Rough figures, taken from calculations and perturbed at random.

The approximate HSE06 with spin–orbit coupling number for the ΔΦ_Bn of B substituting for Si in plane 3 (site 2, 4 Si neighbors) at the a-Ti0.50Si0.50/Si interface, sample 1 is about 0.4 eV.
With exchange and correlation described by approximate r2SCAN (VASP, relaxed), the ΔΦ_Bn for Sb for Si in the film (site 5, with 6 Ti and 2 Si as neighbours) at a contact of amorphous Ti0.50Si0.50 on Si, sample 23 is 0.02 eV.
According to approximate r2SCAN (VASP, relaxed), the ΔΦ_Bn for substitutional As on Si site 1 (2 Ti and 3 Si neighbours) in plane 1 of the a-Ti0.50Si0.50/Si contact (wide sample 1) equals about 0.02 eV.
The approximate r2SCAN (VASP, relaxed) data give the ΔΦ_Bn for the Si0.5Ge0.5/amorphous Ti0.50(Si,Ge)0.50 interface (sample 1) with As in place of Si at site 1 of layer 2 (neighboring atoms: 1 Ge and 3 Si) as about -0.25 eV.
For the Ga-for-Ge substitution at plane 4, site 3 (1 Ge + 3 Si coordination) in a-Ti0.50(Si,Ge)0.50-on-Si0.5Ge0.5 contact sample 4, the approximate r2SCAN (VASP, unrelaxed, k points: 2) ΔΦ_Bn is 0.48 eV.
Modelling Sb for Si in plane 2 (site 4, with 3 Ti and 3 Si as neighbours) at a contact of amorphous Ti0.50Si0.50 on Si, sample 14 with approximate HSE06 with spin–orbit coupling, one finds that the ΔΦ_Bn is -0.2 eV.
Approximate r2SCAN (VASP, relaxed) puts the ΔΦ_Bn for Sb for Si in plane 2 (site 3, with 1 Ti, 2 Ge and 2 Si as neighbours) at a contact of amorphous Ti0.62(Si,Ge)0.38 on Si0.5Ge0.5, sample 2 at -0.14 eV.
Applied to P substituting for Si in plane 3 (site 2, 4 Si neighbors) at the a-Ti0.50Si0.50/Si interface, sample 10, approximate r2SCAN (VASP, relaxed) gives the ΔΦ_Bn as -0.4 eV.
Property: ΔΦ_Bn; system: In substituting for Si in plane 3 (site 1, 4 Si neighbors) at the a-Ti0.33Si0.67/Si interface, sample 4; approximate r2SCAN (VASP, relaxed) value: 0.44 eV.
With the approximate HSE06 (VASP, unrelaxed) functional, the ΔΦ_Bn for Al replacing Ge in layer 3 at an amorphous Ti0.33(Si,Ge)0.67 contact to Si0.5Ge0.5 (sample 4, site 4, nearest neighbours: 1 Ti, 1 Ge, 3 Si) works out to 0.69 eV.
The ΔΦ_Bn for the Si0.5Ge0.5/amorphous Ti0.33(Si,Ge)0.67 interface (sample 3) with Ga in place of Si at site 1 of layer 1 (neighboring atoms: 1 Ge and 3 Si), according to approximate HSE06 with spin–orbit coupling, is 0.63 eV.
Here the ΔΦ_Bn for Se-doped a-Ti0.50Si0.50/Si contact sample 14 (dopant on Si site 2, layer 2, coordination: 2 Ti + 3 Si) is given by approximate r2SCAN (VASP, relaxed) as 0.18 eV.
Question: For the Si0.5Ge0.5/amorphous Ti0.50(Si,Ge)0.50 interface (sample 1) with P in place of Si at site 1 of layer 3 (neighboring atoms: 2 Ge and 2 Si), what is the ΔΦ_Bn in approximate r2SCAN (VASP, relaxed)? Answer: -0.50 eV.
The approximate HSE06 with spin–orbit coupling data give the ΔΦ_Bn for Al substituting for Si in plane 3 (site 4, 4 Si neighbors) at the a-Ti0.33Si0.67/Si interface, sample 2 as 0.4 eV.
The approximate HSE06 with spin–orbit coupling value of the ΔΦ_Bn for P for Si in plane 2 (site 4, with 1 Ni, 2 Ge and 2 Si as neighbours) at a contact of amorphous Ni0.50(Si,Ge)0.50 on Si0.5Ge0.5, sample 4 is -0.3 eV.
According to approximate r2SCAN (VASP, relaxed), the ΔΦ_Bn for Ga for Si in plane 1 (site 4, with 4 Ti and 4 Si as neighbours) at a contact of amorphous Ti0.50Si0.50 on Si, sample 3 equals 0.1 eV.
